Estimated by a model fitted to DFT

1. TaRu(110) (P4/mmm)/Sn(100) (I4_1/amd) interface: surrogate r2SCAN+rVV10 interface separation energy 2.8 J m⁻²
2. F-43m GaAs(111)B on Cmc21 Cs2S3(110): surrogate r2SCAN+rVV10 interface separation energy 0.6 J m⁻²
3. PdAs2(110) (Pa-3)/Mg3P2(110) (Ia-3) interface: surrogate r2SCAN+rVV10 (remark: this method failed a lab check: work of separation) interface separation energy 1.4 J m⁻²
4. NiS(02-21) (R3m)/Pt2Si(101) (I4/mmm) interface: surrogate r2SCAN+rVV10 interface separation energy 1.7 J m⁻²
5. LaRh(001) (Cmcm)/Ru5Si3(110) (Pbam) interface: surrogate r2SCAN+rVV10 interface separation energy 3.4 J m⁻²
6. PtCoO2(0001) (R-3m)/TmTl(100) (Pm-3m) interface: surrogate r2SCAN+rVV10 interface separation energy 5.8 J m⁻²
7. Ti(0001) bonded to MnP-structured NiGe(111): surrogate r2SCAN+rVV10 (remark: this method has passed no lab check, and failed one on pairs that react) work of interfacial separation per unit area 4.2 J m⁻²
8. IrO2(101) (P4_2/mnm)/Ni3S2(10-11) (R32) interface: surrogate r2SCAN+rVV10 interface separation energy 1.4 J m⁻²